Estimates, from a fitted model

In the case of CsUSe6As, the room-temperature ML-estimated volume per atom V₀ is 33.2 Å³ per atom.